1. Cs2LiGa3F12 in R-3m: ML-HSE below-bandgap Fresnel reflectance 0.0342
2. Ba3CaN3 in P4/n: ML-r²SCAN shear wave velocity 1.93 km s⁻¹
3. Be2Ge2As3P in C2: ML-r²SCAN conduction-band Fröhlich electron–phonon coupling constant 0.103
4. CaBe5P4 in R3m: ML-r2SCAN+rVV10 m_e* along c 0.84 m_0
5. Be2RhIr in R3: ML-r²SCAN stiffness coefficient c44 109.3 GPa
6. BaSrAcReO6 in P-1: ML-r2SCAN+U normalized volume derivative of the magnetic moment, (V/M)(dM/dV) 0.23
7. CsSnICl2 in P21/m: ML-r2SCAN + SOC coefficient α of the SOC-induced valence-band spin splitting 0.0000 eV Å
8. HfTa2Ga4 in I4/mmm: ML-r²SCAN absorptive part of the interband relative permittivity at 1 eV 36.5
9. Nb3MgAg2 in Pmc21: ML-r²SCAN formation energy per atom including spin-orbit coupling 0.08 eV per atom
10. Si0.75Ge0.25/Si0.5Ge0.5 on Si0.875Ge0.125(001): ML-HSE06 + SOC estimated bandgap of Si0.5Ge0.5 0.84 eV
11. VRuMg2 in P4/nmm: ML-r²SCAN ρ_0λ along the best axis 14.3 ×10⁻¹⁶ Ω m²
12. ZnRuAs in P-62m: ML-r²SCAN spin polarization at the Fermi level 2 %
13. Hf6NiTe2 in P-62m: ML-r²SCAN ω_p,max 5.05 eV
14. RuRh7Se4 in P-3m1: ML-r²SCAN cohesive energy 4.69 eV per atom
15. CuCoS2 in P-42m: ML-r²SCAN volume per atom 17.0 Å3/atom
16. Ta4GeSiC2 in P-6m2: ML-r²SCAN absorptive part of the interband relative permittivity at 1.5 eV 29.8